# Output of a DFT surrogate (not first-principles results)

1. a-SiO2/(La,W)Ox/a-HfO2 (La:W = 50:50 in the interlayer): ML-r2SCAN meta-GGA (remark: a learned potential made the glass; this method failed a lab check; the HfO2 is largely crystalline) threshold-voltage change (ΔVTH) -0.418 V
2. a-SiO2/(Gd,Li)Ox/a-HfO2 (Gd:Li = 50:50 in the interlayer): ML-r2SCAN meta-GGA (remark: a learned potential made the glass; this method failed a lab check; the HfO2 is largely crystalline) threshold-voltage change (ΔVTH) -0.703 V